Estimates, from a fitted model

# ML-estimated bulk modulus [gigapascals]; ML-estimated melting point [kelvin]
Pd2Sc3N, 143, 1799
tetragonal BaCl0.85I0.15F (space group No. 129), 44.3, 1248
ScTiInC, 120, 1911
Pr(MnO3)2, 144, 1819
Ba3CaH8, 34.8, 1156
CrGa2Ge3Te5, 32.3, 882
Ba5As6Se4S10, 25.0, 994
BaCuAs4I3F37, 14.0, 408